Surrogate-model predictions

Calculations on tetragonal Ba2ZnN2(101) with a CrSi2-type NbGe2(10-11) overlayer with surrogate r²SCAN+rVV10 (remark: this method failed a lab check: work of separation) yield a work of separation per unit area of 0.89 J m⁻².

With surrogate r²SCAN+rVV10, we obtain for hexagonal Mg(10-10) with a cubic TaN(100) overlayer a work of separation per unit area of 1.66 J m⁻².

Calculations on tetragonal CuGaS2(101) with a monoclinic Pt3Si(10-1) overlayer with surrogate r²SCAN+rVV10 (remark: this method failed a lab check: work of separation) yield a work of separation per unit area of 1.35 J m⁻².

Calculations on Fd-3m ScNi2(111) on P63/mmc Sr(10-11) with surrogate r²SCAN+rVV10 yield a work of separation per unit area of 2.23 J m⁻².

With surrogate r²SCAN+rVV10, we obtain for trigonal Ta2C(0001) with a β-Co(100) overlayer a work of separation per unit area of 5.29 J m⁻².

With surrogate r²SCAN+rVV10, we obtain for cubic ZnSe(100) with a PbFCl-type LaSF(001) overlayer a work of separation per unit area of 0.85 J m⁻².

Calculations on β-Li3Sb(100) with a body-centered cubic Na(100) overlayer with surrogate r²SCAN+rVV10 (remark: this method failed a lab check: work of separation) yield a work of separation per unit area of 0.59 J m⁻².

Calculations on Fe2P-type Pd2Si(0001) with a cubic ZrRh3(111) overlayer with surrogate r²SCAN+rVV10 yield a work of separation per unit area of 3.77 J m⁻².

Calculations on P63/mmc Tl(10-10) on R-3 MgPdF6(01-12) with surrogate r²SCAN+rVV10 (remark: this method failed a lab check: work of separation) yield a work of separation per unit area of 2.71 J m⁻².

With surrogate r²SCAN+rVV10, we obtain for trigonal SrMg2As2(10-11) with a rutile-type RuO2(101) overlayer (remark: this method failed a lab check: work of separation) a work of separation per unit area of 1.24 J m⁻².

Calculations on cubic V3Si(100) with a tetragonal SrNb4O6(001) overlayer with surrogate r²SCAN+rVV10 yield a work of separation per unit area of 1.81 J m⁻².

With surrogate r²SCAN+rVV10, we obtain for Co(0001) on Sn-ended CaSnO3(010) (orthorhombic perovskite structure) (remark: this method failed a lab check: a work of adhesion's change between two substrates) an interface separation energy of 1.99 J m⁻².

Calculations on rhombohedral Ni3C(01-12) with a monoclinic NbAs2(001) overlayer with surrogate r²SCAN+rVV10 yield a work of separation per unit area of 4.08 J m⁻².

With surrogate r²SCAN+rVV10, we obtain for NaCl-type InTe(110) with a tetragonal WSi2(101) overlayer a work of separation per unit area of 1.51 J m⁻².

Calculations on P63/mmc Ti3SiC2(0001) on I4/mcm Hf2Si(101) with surrogate r²SCAN+rVV10 yield a work of separation per unit area of 3.69 J m⁻².

Calculations on ilmenite-type CaSnO3(10-14) with a C49 ZrSi2(021) overlayer with surrogate r²SCAN+rVV10 (remark: this method failed a lab check: work of separation) yield a work of separation per unit area of 1.74 J m⁻².